# Estimates from a network trained on simulations for known or invented materials

ML-r2SCAN+U run on monoclinic MgMnMoO4 in No. 12 finished: frequency of the uppermost LO branch as q → 0 = 710 1/cm
ML-r2SCAN+rVV10 run on Cs2GaYTe4 in I-42m finished: frequency of the uppermost LO branch as q → 0 = 218 1/cm
ML-r2SCAN+rVV10 run on tetragonal ScAgTe2 in No. 113 finished: frequency of the uppermost LO branch as q → 0 = 240 1/cm
ML-r2SCAN+rVV10 run on orthorhombic FrAuSe in No. 63 finished: frequency of the uppermost LO branch as q → 0 = 248 1/cm
ML-r2SCAN+rVV10 run on orthorhombic NaGdTaNbO7 in No. 74 finished: frequency of the uppermost LO branch as q → 0 = 908 1/cm
ML-r2SCAN+U run on rhombohedral ZnS2GeO6 in No. 146 finished: frequency of the uppermost LO branch as q → 0 = 1027 1/cm
ML-r2SCAN+U run on triclinic BaV2(P2O7)2 in No. 2 finished: frequency of the uppermost LO branch as q → 0 = 1260 1/cm
ML-r2SCAN+rVV10 run on tetragonal CdZnSnSe4 in No. 82 finished: frequency of the uppermost LO branch as q → 0 = 248 1/cm